Within ML-r2SCAN with hybrid band edges, an a-Hf0.8Yb0.2O1.9/GaN stack (remark: a learned potential made the glass; this method failed a lab check) is found to have an electron tunneling barrier of 1.9 eV. Within ML-r2SCAN with hybrid band edges, an a-Ti0.5Si0.5O1.22N0.52/GaN stack (remark: a learned potential made the glass; this method failed a lab check) is found to have an electron tunneling barrier of 1.2 eV. Within ML-r2SCAN with hybrid band edges, an a-SrO/WSe2 monolayer stack (remark: a learned potential made the glass; this method failed a lab check) is found to have an electron tunneling barrier of 2.2 eV. an a-Ti0.7Hf0.3O1.71N0.19/Si3Ge stack was studied in ML-r2SCAN with hybrid band edges (remark: a learned potential made the glass; this method failed a lab check), where its electron tunneling barrier equals 0.4 eV. Within ML-r2SCAN with hybrid band edges, an a-Hf0.6Y0.4O1.8/4H-SiC stack (remark: a learned potential made the glass; this method failed a lab check) is found to have an electron tunneling barrier of 0.6 eV. an a-Tm0.6In0.4O1.5/Ge stack was studied in ML-r2SCAN with hybrid band edges (remark: a learned potential made the glass; this method failed a lab check; 4f levels left out), where its electron tunneling barrier equals 1.0 eV. an a-Al0.8Pr0.2O1.5/GaN stack was studied in ML-r2SCAN with hybrid band edges (remark: a learned potential made the glass; this method failed a lab check; 4f levels left out), where its electron tunneling barrier equals 2.3 eV. an a-ZrO1.45N0.36/WSe2 monolayer stack was studied in ML-r2SCAN with hybrid band edges (remark: a learned potential made the glass; this method failed a lab check), where its electron tunneling barrier equals 0.9 eV. amorphous Tm1O0.91N0.39 on GaN was studied in ML-r2SCAN with hybrid band edges (remark: a learned potential made the glass; this method failed a lab check; 4f levels left out), where its electron tunneling barrier equals 0.9 eV. an a-Al0.8La0.2O1.29N0.14/4H-SiC stack was studied in ML-r2SCAN with hybrid band edges (remark: a learned potential made the glass; this method failed a lab check), where its electron tunneling barrier equals 1.0 eV. an a-Lu0.6P0.4O1.9/4H-SiC stack was studied in ML-r2SCAN with hybrid band edges (remark: a learned potential made the glass; this method failed a lab check), where its electron tunneling barrier equals 2.1 eV. Within ML-r2SCAN with hybrid band edges, an a-Sc0.9Sm0.1O1.5/WS2 monolayer stack (remark: a learned potential made the glass; this method failed a lab check; 4f levels left out) is found to have an electron tunneling barrier of 2.5 eV. Within ML-r2SCAN with hybrid band edges, an a-Ti0.6Sc0.4O1.8/GaN stack (remark: a learned potential made the glass; this method failed a lab check) is found to have an electron tunneling barrier of 0.9 eV. an a-Sr0.7Si0.3O1.3/InP stack was studied in ML-r2SCAN with hybrid band edges (remark: a learned potential made the glass; this method failed a lab check), where its electron tunneling barrier equals 2.5 eV. amorphous Lu1O0.33N0.78 on 4H-SiC was studied in ML-r2SCAN with hybrid band edges (remark: a learned potential made the glass; this method failed a lab check), where its electron tunneling barrier equals -0.6 eV. an a-Dy0.6Hf0.4O1.7/4H-SiC stack was studied in ML-r2SCAN with hybrid band edges (remark: a learned potential made the glass; this method failed a lab check; 4f levels left out), where its electron tunneling barrier equals 0.3 eV.